Al0.5Si0.5O0.7N0.7/GaN | ML-r2SCAN with hybrid band edges (remark: a learned potential made the glass; this method failed a lab check) | conduction band lineup (Al0.5Si0.5O0.7N0.7 measured from GaN): 2.5 eV
amorphous BGaO3 on GaAs | ML-r2SCAN with hybrid band edges (remark: a learned potential made the glass; this method failed a lab check) | conduction band lineup (BGaO3 measured from GaAs): 1.4 eV
amorphous Nb0.9Lu0.1O1.75N0.44 on 4H-SiC | ML-r2SCAN with hybrid band edges (remark: a learned potential made the glass; this method failed a lab check) | conduction band lineup (Nb0.9Lu0.1O1.75N0.44 measured from 4H-SiC): -0.6 eV
amorphous Si0.7Y0.3O1.85 on SiGe | ML-r2SCAN with hybrid band edges (remark: a learned potential made the glass; this method failed a lab check) | conduction band lineup (Si0.7Y0.3O1.85 measured from SiGe): 3.0 eV